Estimated by a model fitted to DFT

WSe2 [P63/mmc], Mo on interstitial sites with charge +3, bulk 2H by surrogate r2SCAN → rate-limiting migration barrier 1.64 eV
ZrO2, Mo interstitial with charge 0, monoclinic by estimated HSE06 → kinetic barrier to long-range diffusion 2.6 eV
SiC, N on Si moving with a neighbouring V_Si [-2], 3C by estimated r2SCAN → energy barrier for diffusion (excluding formation) 5.34 eV
InGaZnO4, Se in interstitial configuration with charge +4, ordered crystalline by ML-estimated r2SCAN → migration enthalpy 1.9 eV
GaN, Zn substituting Ga and migrating via a Ga vacancy, q = -3, wurtzite by ML-r2SCAN → migration energy 2.15 eV
SrTiO3 [I4/mcm], germanium migration by the interstitial mechanism, tetragonal, charge +2 by ML-predicted HSE06 → activation energy for migration 1.02 eV
monoclinic HfO2, N interstitial with charge +3 by estimated r2SCAN → hopping barrier for long-range diffusion 1.84 eV
GaAs, Hf interstitial [+4], zinc-blende by estimated r2SCAN → migration energy 2.18 eV